Estimates from a network trained on simulations

HfPd4Zn2 (P1)
functional: ML-DFT (r2SCAN)
plasma energy: 3.6 eV

Sr9Mg2Mn4Zn9 (Pmc2_1)
functional: ML-DFT (r2SCAN)
plasma energy: 1.9 eV